orthorhombic NdRhO3 (001) on cubic antiperovskite K3AuO (110)
functional: ML-r2SCAN+rVV10 with HSE06 band edges
remark: 4f levels left out
valence offset (film less substrate): -0.40 eV

(30-31)-oriented Fe6LiGe6 surface (#191)
functional: ML-r2SCAN+D4
surface energy: 1.50 J/m²